Estimated by a model fitted to DFT

Formula, Symmetry, System, Functional, Remark, Result
SiC, F-43m, "Mg migration by the interstitial mechanism, 3C, charge 0", ML-predicted r2SCAN, -, migration barrier 1.96 eV
monoclinic HfO2, -, interstitial lithium atom next to an interstitial lithium atom, ML-estimated HSE06, shallow levels aren't counted, (2+/0) charge transition level above the VBM 4.99 eV